Estimated by a model fitted to DFT

| crystal | system | functional | binding energy (positive if they attract) (Y_Hf(-1) + Ni_i(+2) → Y_Hf–Ni_i(+1)) [eV] |
|---|---|---|---|
| baddeleyite-type HfO2 | Y on Hf's site next to interstitial Ni | estimated HSE06 | 0.68 |